Estimates, from a fitted model

Columns: ML-estimated volume per atom [Å³]; ML-estimated formation enthalpy [eV/atom]
LiPaH<sub>4</sub>NS<sub>3</sub>F: 15.17 -1.24
K<sub>4</sub>S<sub>17</sub>Si<sub>4</sub>U<sub>3</sub>: 25.3 -1.38
Ca4Np3Cd3Pb2: 28.4 -0.41
Rb<sub>2</sub>ThAs<sub>2</sub>Se<sub>8</sub>: 30.7 -0.89
Li<sub>1.84</sub>K<sub>0.16</sub>U<sub>3</sub>O<sub>20</sub>P<sub>4</sub> [P-1]: 14.16 -2.86
Mg<sub>3</sub>Th: 25.2 -0.06
Th<sub>2</sub>H<sub>2</sub>S<sub>3</sub>: 18.54 -1.73
Se2PuBr5: 32.4 -1.08
CsUSr<sub>5</sub>NO<sub>11</sub>: 16.48 -2.87
ThPd2Ge2 [P-3m1]: 18.64 -0.86
CsU<sub>4</sub>H<sub>13</sub>Ge<sub>2</sub>O<sub>23</sub>: 12.69 -2.01
U<sub>6</sub>Rh<sub>7</sub>Al<sub>16</sub>: 17.62 -0.72
ThZnW<sub>3</sub>O<sub>12</sub>: 13.36 -2.51
UBSe: 17.53 -1.08
U<sub>2</sub>Zr<sub>3</sub>Si<sub>4</sub>: 19.24 -0.80
U<sub>5</sub>Ru<sub>3</sub>C<sub>8</sub>: 12.98 -0.39